RbSrCuTe (space group P4/mmm, #123)
functional: ML-r2SCAN+rVV10
bulk modulus: 22 GPa

Ta(110) on Nb-ended Nb2AlC(0001) (211 MAX structure)
functional: ML-r2SCAN+rVV10
remark: this method failed a lab check
work of separation: 5.2 J/m²

Mn<sub>2</sub>Cu<sub>2</sub>C(0001) (space group P-3m1, #164)
functional: an ML model of the study of adsorption in HSE06 (starting from r2SCAN's structures)
adsorption energy of H by HSE06: -0.2 eV

cubic Li<sub>2</sub>Se(110) on trigonal BaMg<sub>2</sub>Sb<sub>2</sub>(0001), coincidence cell 2
functional: ML-r2SCAN+rVV10
remark: this method failed a lab check
work of separation: 0.7 J/m²

C2/m AlWO4(20-1) on I4/mmm Sr3Ti2O7(001)
functional: ML-r2SCAN+rVV10 with HSE06 band edges
valence offset (film less substrate): -1.4 eV

Cr<sub>2</sub>BN (space group Cmcm, #63)
functional: ML-r²SCAN
phonon-limited resistivity at 300 K: 48 μΩ cm

ZnAl2 (space group P-3m1), (01-12) surface
functional: ML-r²SCAN
work function: 4.1 eV

ScGe/3C-SiC(100) interface
functional: ML-r2SCAN with HSE06 band edges
remark: this method failed a lab check
electron barrier: 0.3 eV

HgHfF<sub>6</sub> (space group R-3, #148)
functional: ML-r²SCAN
static dielectric constant: 8

amorphous 59.5SiO<sub>2</sub>·26.6Ga<sub>2</sub>O<sub>3</sub>·13.9HfO<sub>2</sub>
functional: ML-r2SCAN+rVV10
remark: a learned potential made the glass
density: 4.0 g/cm³

LaTc<sub>32</sub>Ag<sub>3</sub> (space group I4/mmm, #139)
functional: ML-r²SCAN
formation energy: 0.0 eV per atom

amorphous 77.3HfO<sub>2</sub>·11.7La<sub>2</sub>O<sub>3</sub>·11Ga<sub>2</sub>O<sub>3</sub>
functional: ML-r2SCAN+rVV10
remark: a learned potential made the glass
Young's modulus: 123 GPa

La on InP(001)
functional: ML-r²SCAN
interface energy: -3.8 J/m²

VPdBO (space group P4/nmm, #129)
functional: ML-r²SCAN
predicted band gap: 0.0 eV

amorphous Sr<sub>0.8</sub>Zr<sub>0.2</sub>O<sub>1.2</sub>/GaN
functional: ML-r2SCAN with hybrid band edges
remark: a learned potential made the glass; this method failed a lab check
electron barrier: 1.4 eV

Ag<sub>3</sub>(SeO<sub>4</sub>)F (space group P-43m, #215)
functional: ML-r²SCAN
formation energy: -0.6 eV per atom

B15ZnIn4 (space group P4/mmm)
functional: ML-r²SCAN
plasma frequency: 5.0 eV

NbInNi<sub>6</sub> (space group Pmm2, #25)
functional: ML-r²SCAN
plasma frequency: 2.8 eV

ZnSi<sub>5</sub>Sn<sub>2</sub>Cl<sub>4</sub>O<sub>11</sub> (space group P2<sub>1</sub>2<sub>1</sub>2<sub>1</sub>, #19)
functional: ML-PBE0
electronic permittivity: 2.8

Hf<sub>3</sub>O(10-10) (space group R-3m, #166)
functional: ML-r²SCAN
work function: 3.6 eV

Pr<sub>2</sub>Ni<sub>3</sub>Ge<sub>5</sub>(010) (space group Ibam, #72)
functional: ML-BEEF-vdW, on RPBE's structures
adsorption energy of H by BEEF-vdW: 0.0 eV

In<sub>x</sub>Ga<sub>1−x</sub>P (x = 0.8125)/In<sub>0.5</sub>Al<sub>0.125</sub>Ga<sub>0.375</sub>As on a (001) In<sub>0.3125</sub>Al<sub>0.6875</sub>Sb substrate
functional: ML-HSE06 + SOC
remark: this method failed a lab check
hole barrier from the first layer into the second: -0.2 eV

K<sub>3</sub>La<sub>2</sub>NpS<sub>6</sub> (space group C2/m, #12)
functional: ML-r2SCAN+rVV10
electron effective mass: 0.7 electron masses

Y3Al2GaO9 (space group P1)
functional: ML-r2SCAN, quasi-harmonic to first order
mean linear thermal expansion at 300 K by r2SCAN: 8 10⁻⁶/K